Machine-learning estimates, not calculations

{"compound": "monoclinic hafnium dioxide", "space_group": "P2_1/c", "system": "interstitial Li atom complexed with the O self-interstitial (Li_i–O_i)", "method": "estimated DFT-HSE06", "binding energy (positive if they attract) (Li_i(+1) + O_i(-2) → Li_i–O_i(-1)) [eV]": 0.98}
{"compound": "monoclinic ZrO2", "space_group": "P21/c", "system": "F on O's site next to Li on Zr's site", "method": "estimated DFT-HSE06", "binding energy (positive if they attract) (F_O(+1) + Li_Zr(-1) → F_O–Li_Zr(0)) [eV]": 0.85}
{"compound": "alpha-aluminium oxide", "system": "As-on-Al substitution complexed with an interstitial Cu atom (As_Al–Cu_i)", "method": "ML-estimated DFT-HSE06", "binding energy (positive if they attract) (between neutral defects) [eV]": 2.93}
{"compound": "wurtzite gallium mononitride", "space_group": "P6_3mc", "system": "O-on-N substitution complexed with the Ga self-interstitial (O_N–Ga_i)", "method": "estimated DFT-HSE06", "binding energy (positive if they attract) (O_N(+1) + Ga_i(+1) + e⁻ → O_N–Ga_i(+1)) [eV]": 0.4}
{"compound": "4H-carborundum", "space_group": "P6_3mc", "system": "F-on-C substitution complexed with a N-on-Si substitution (FC–NSi)", "method": "ML-predicted DFT-HSE06", "binding energy (positive if they attract) (F_C(+1) + N_Si(+1) → F_C–N_Si(+2)) [eV]": 2.33}
{"compound": "zircon-type hafnium(IV) silicate", "system": "La-on-Hf substitution complexed with a Re-on-Hf substitution (LaHf–ReHf)", "method": "surrogate DFT-HSE06", "binding energy (positive if they attract) (Fermi level at the valence band's top) [eV]": 0.04}
{"compound": "tetragonal strontium titanium oxide", "space_group": "I4/mcm", "system": "Ga-on-O substitution complexed with a Re-on-Ti substitution (GaO–ReTi)", "method": "ML-estimated DFT-HSE06", "binding energy (positive if they attract) (Ga_O(+5) + Re_Ti(+3) → Ga_O–Re_Ti(+8)) [eV]": -0.58}
{"compound": "wurtzite aluminium nitride", "space_group": "P6_3mc", "system": "B-on-Al substitution complexed with an interstitial O atom (B_Al–O_i)", "method": "ML-predicted DFT-HSE06", "binding energy (positive if they attract) (B_Al(+1) + O_i(+1) → B_Al–O_i(+2)) [eV]": 1.07}
{"compound": "c-elemental silicon", "system": "substitutional P atom complexed with an interstitial Fe atom (P_Si–Fe_i)", "method": "estimated DFT-HSE06", "binding energy (positive if they attract) (P_Si(+1) + Fe_i(0) + e⁻ → P_Si–Fe_i(0)) [eV]": 0.01}
{"compound": "monoclinic gallia", "system": "Be-on-Ga substitution complexed with a Mo-on-Ga substitution (BeGa–MoGa)", "method": "ML-estimated DFT-HSE06", "binding energy (positive if they attract) (between neutral defects) [eV]": 2.5}
{"compound": "diamond-cubic germanium", "system": "substitutional B atom complexed with an interstitial F atom (B_Ge–F_i)", "method": "ML-predicted DFT-HSE06", "binding energy (positive if they attract) (B_Ge(-1) + F_i(+1) → B_Ge–F_i(0)) [eV]": 0.72}
{"compound": "2H-molybdenum(IV) sulfide", "space_group": "P6_3/mmc", "system": "Ag-on-Mo substitution complexed with a C-on-S substitution (AgMo–CS)", "method": "surrogate DFT-HSE06", "binding energy (positive if they attract) (Ag_Mo(0) + C_S(0) → Ag_Mo–C_S(0)) [eV]": 1.07}